Calculated results with some random noise added

[approximate HSE06] polar orthorhombic HfO2, vacancy of O next to a vacancy of O: binding energy for all-neutral constituents = -0.24 eV
[approximate HSE06] 4H-SiC, Ga-on-Si substitution next to the V_Si defect (remark: Ga_Si–v_Si(0) can rearrange into a lower defect; Ga_Si–v_Si can rearrange into a lower defect; v_Si can rearrange into a lower defect): binding energy, neutral complex from neutral partners = 0.44 eV
[approximate HSE06] monoclinic Ga2O3, nearest-neighbour pair of the In-on-Ga substitution and Ca at a site normally held by Ga: binding energy (positive if they attract) (Ca_Ga(0) + In_Ga(0) → Ca_Ga–In_Ga(0)) = 0.1 eV
[approximate HSE06] wurtzite GaN [P63mc], nearest-neighbor pair of Li substituting for Ga and a C atom occupying a N site (remark: C_N–Li_Ga can rearrange into a lower defect): binding energy for all-neutral constituents = 1.27 eV
[approximate HSE06] alpha-Al2O3 [R-3c], C on O's site next to Ga on Al's site (remark: C_O–Ga_Al(+4) may not be converged; C_O(+4) may not be converged): binding energy for C_O(+4) + Ga_Al(0) → C_O–Ga_Al(+4) = 0.49 eV
[approximate HSE06] α-quartz SiO2, Mg occupying one Si site in the first coordination shell of the P-on-Si substitution (remark: the host may rearrange around Mg_Si(0)): neutral complex dissociation energy = 6.71 eV